{"compound": "Zr3Rh on amorphous Al2O3 with 7 O/nm² between them", "method": "ML-r2SCAN", "remark": "a learned potential made the glass", "work of separation with slabs frozen at the interface geometry [J/m²]": 2.89}